Predictions of a model fitted to DFT for real and hypothetical materials (not simulated directly):

## CuNbF6 (space group Fm-3m)
ML-r2SCAN meta-GGA results
energy separation between the two highest valence bands: 0.00 eV

## amorphous Fe–B–P (52 at.% Fe, 30 at.% B and 18 at.% P)
ML-r2SCAN meta-GGA results
remark: a learned potential made the glass
average coordination number: 10

## Rh (001)–fluorite-structured CeO2 (111) interface
ML-r2SCAN+rVV10 results
remark: this method failed a lab check
contact angle θ: 110 °

## InAs/In0.1875Al0.6875Ga0.125As0.5625Sb0.4375 on Zn0.03Cd0.97S(001)
ML-HSE06 with spin–orbit coupling results
estimated band gap Eg of the first layer: 0.32 eV